Rough figures, taken from calculations and perturbed at random

Formula & Symmetry & Case & Theory & Remark & Result \\
\hline
alpha-alumina & - & oxygen monovacancy neighboring a carbon dopant on an oxygen site & approximate DFT-HSE06 & C_O–v_O(+6) can rearrange into a lower defect; the host may rearrange around C_O–v_O(+6); C_O–v_O(+6) may not be converged; C_O–v_O(+5) can rearrange into a lower defect; C_O–v_O(+5) may not be converged & ε(+6/+5) − E$_v$ 0.24 eV \\
HZO & Pc, monoclinic & gallium dopant on a hafnium site neighboring an aluminum dopant on a hafnium site, ordered mixed crystal & approximate DFT-HSE06 & some electrons of Al_Hf–Ga_Hf(-4) may be the host's own; Al_Hf–Ga_Hf(-4) may not be converged & ε(-2/-4) − E$_v$ 5.1 eV \\
wurtzite AlN & P63mc & C on N's site next to S on N's site & approximate DFT-HSE06 & at or just beyond a band edge in HSE06 & ε(0/-1) − E$_v$ 5.9 eV \\